Crystal  Symmetry  Method  Specific heat at constant volume at 298 K [kJ/(kg K)]
Ba3CaN2F2  Cm  ML-r2SCAN  0.358
monoclinic Tl<sub>2</sub>LaAcS<sub>4</sub>  P2/m  ML-r2SCAN  0.215
orthorhombic CsZnH<sub>3</sub>  Ccce  ML-r2SCAN  0.372
monoclinic Na<sub>3</sub>Sc(AlO<sub>3</sub>)<sub>2</sub>  P2<sub>1</sub>/c  ML-r2SCAN  0.844